# Surrogate-model predictions for real and hypothetical materials (not first-principles results)

According to ML-r2SCAN+rVV10, the (112) surface of KHgIn (C2/m) has a surface energy of 0.43 J/m². According to ML-r2SCAN, Sc and N on each other's sites in Sc4CO2N (I4/mmm) (charge: 0) has an energy to exchange two nearby atoms of 11.46 eV. According to ML-HSE06, CuV$_2$(PO$_4$)$_3$ (C2, #5) has an estimated band gap of 1.45 eV. According to ML-r2SCAN, tungsten-aluminum-boron-phosphorus amorphous alloy (54 at.% W, 8 at.% Al, 23 at.% B and 15 at.% P) (remark: a learned potential made the glass) has a density of 13.41 g/cm³. According to ML-r2SCAN+rVV10, a-Ti$_{22.7}$Al$_{8.4}$Pb$_{5.5}$O$_{63.4}$ (remark: a learned potential made the glass) has a Young's modulus of 101 GPa. At the ML-r2SCAN+rVV10 level, Pr$_7$ZrP$_8$ (Fm$\bar{3}$m, #225) shows a formation energy of -1.75 eV per atom. At the ML-r2SCAN level, Co6ZnGa5 (P6/mmm) shows a bulk modulus of 149 GPa. According to ML-PBEsol, TaMo$_5$ (C2/m, #12) has a bulk modulus of 270 GPa. According to ML-r2SCAN+D3, amorphous gallium-germanium-silicon-sulfur (11 at.% Ga, 10 at.% Ge, 37 at.% Si and 42 at.% S) (remark: a learned potential made the glass) has a formation energy of -0.34 eV/atom. At the ML model of the study of adsorption in HSE06+D4 (starting from r2SCAN's structures) level, the (10-1) surface of CoGaGe (P21/m) shows an adsorption energy of N by HSE06+D4 of 0.55 eV. At the ML model of a dielectric-dependent hybrid+SOC level, LaInO3/BiYO3 on LaInO3(001) (remark: this method failed a lab check) shows a hole barrier from the first layer into the second of -0.86 eV. At the ML-r2SCAN level, CaCrTe$_4$ (P$\bar{3}$, #147) shows an estimated band gap of 0.00 eV.